Estimates for ideal, clean interfaces

Compound & Method & Work of interfacial separation [J/m^2] \\
\hline
Pm-3m ScPd3(111) on Pm-3m YZn(110) & estimated r²SCAN+rVV10 & 3.18 \\